non-crystalline Ga₃₄S₆₆ / ML-r2SCAN+D3 (remark: a learned potential made the glass) / formation energy per atom: -0.6 eV per atom
crystalline Ti₃Nb/a-ZrO₂ gate stack / ML-r2SCAN (remark: a learned potential made the glass) / ideal work of separation with unrelaxed surfaces: 4.7 J m-2
hexagonal AgGdGe (P6̄2m, hexagonal) / ML-r2SCAN, quasi-harmonic to first order / direction-averaged linear expansion coefficient αL(300 K) computed with the r2SCAN functional: 14 ppm/°C
trigonal MnCa₂Br₆ (P3̄1m, trigonal) / ML-r2SCAN+U+rVV10 / predicted energy band gap: 4.3 eV
non-crystalline Si₂₅Te₇₅ / ML-r2SCAN+D3 (remark: a learned potential made the glass) / formation energy per atom: 0.0 eV per atom
non-crystalline 77Al₂O₃–12.4SiO₂–10.6ZrO₂ (mol%) / ML-r2SCAN (remark: a learned potential made the glass) / dielectric constant κ (static): 9
non-crystalline 61.3Al₂O₃–29GeO₂–9.7SiO₂ (mol%) / ML-r2SCAN+rVV10 (remark: a learned potential made the glass) / modulus of elasticity: 140 GPa
CuPd(110) on an Y₂Si₂O₇(110) substrate / ML-r2SCAN+rVV10 with HSE06 band edges / electron barrier height: 2.9 eV
AgInS₂(110) (I4̄2d) on top of LaOF(101) (P4/nmm) / ML-r2SCAN+rVV10 (remark: this method failed a lab check) / work of separation (WoS): 0.9 J m-2
triclinic RaLa₂TeO₈ (P1̄, triclinic) / ML-r2SCAN / me*: 0.8 m0
In₀.₀₆₂₅Al₀.₉₃₇₅P/GaP interface, coherently strained to (001)-oriented In₀.₄₃₇₅Ga₀.₅₆₂₅As / ML-HSE06 + spin-orbit coupling (remark: this method failed a lab check) / conduction band offset (second layer relative to the first layer): 0.1 eV
monoclinic PaCe₂Sr₃N₆(201̄) slab (C2/m, monoclinic) / an ML model of the study of adsorption in HSE06 (starting from r2SCAN's structures) / E_ads(O) from HSE06: -0.9 eV
tetragonal CaSrBa₂S₂O₂ (P422, tetragonal) / ML-r2SCAN+rVV10 (remark: without LO-TO splitting) / top zone-centre optical mode: 414 cm-1
ScPt₃(111) (Pm3̄m) on top of LaNbO₄(110) (C2/c) / ML-r2SCAN+rVV10 (remark: this method failed a lab check) / work of separation (WoS): 1.2 J m-2
non-crystalline Ta₀.₆₃Si₀.₃₇O₁.₄₀₉N₀.₆₀₄ / ML-r2SCAN (remark: a learned potential made the glass) / predicted band gap (tail states included): 2.5 eV
1L TiS₃/Ni(111) / ML-r2SCAN+rVV10 with HSE06 band edges (remark: this method failed a lab check) / electron barrier height: 0.2 eV
non-crystalline As₂₁Ge₂₉Te₂₅Se₂₅ / ML-r2SCAN (remark: a learned potential made the glass) / dielectric constant κ (static): 17
V5Si4 (Pnma), (001) surface / ML-r2SCAN / work function: 4.3 eV
Cu₁₅Si₄(100) (I4̄3d) on ZnS(100) (F4̄3m) / ML-r2SCAN+rVV10 with HSE06 band edges (remark: this method failed a lab check) / electron barrier height: 1.7 eV
monoclinic B₁₄Se₅ (Cm, monoclinic) / ML-r2SCAN / ε_elec from r2SCAN: 6.8
monoclinic Pt₄Pd₅Rh (C2/m, monoclinic) / ML-r2SCAN / room-temperature resistivity: 13 uOhm cm
LaPb₃/AlN(101̄0) metal-semiconductor junction / ML-r2SCAN with HSE06 band edges (remark: this method failed a lab check) / electron barrier height: 2.5 eV
1L PdS₂/Os(101̄0) / ML-r2SCAN+rVV10 / work of separation without relaxation: 4.2 J m-2
In₀.₁₈₇₅Al₀.₈₁₂₅As/GaAs₀.₇₅Sb₀.₂₅ interface, coherently strained to (001)-oriented GaAs / ML-HSE06 + spin-orbit coupling (remark: this method failed a lab check) / valence band offset (first layer relative to the second layer): -0.8 eV
monoclinic TcTa₁₁Ge₂₄ (C2, monoclinic) / ML-r2SCAN / predicted energy band gap: 0.0 eV
Al8SbAs7 (F-43m), Co on Al's site / an ML model of the study of a defect (r2SCAN, against HSE06's band edges) (remark: further charges may be stable) / defect formation energy at mid-gap under the most favorable growth conditions: 1.8 eV
hexagonal Sn₃ZnCa₂(101̄2) slab (P6₃/mmc, hexagonal) / ML-r2SCAN / work function: 3.8 eV
cubic ZnCuPt₂ (Fm3̄m, cubic) / ML-r2SCAN / enthalpy of formation: -0.4 eV per atom
tetragonal ordered AlSb₀.₅As₀.₅ (P4̄m2, tetragonal), Mo_Sb defect / ML-HSE06 (remark: further charges may be stable) / trap level Et − Ev (-/0): 0.6 eV
monoclinic Nb₂Cu₃Tl₃Ge₈ (C2, monoclinic) / ML-r2SCAN+rVV10 / bulk modulus B: 73 GPa
Y6Mg3Sc6InPt20 (P-31m), (10-13) surface / ML-r2SCAN / work function: 3.8 eV
tetragonal SnTl₂CdAs₄(101) slab (I4̄2m, tetragonal) / ML-r2SCAN / CO adsorption energy (r2SCAN): -0.4 eV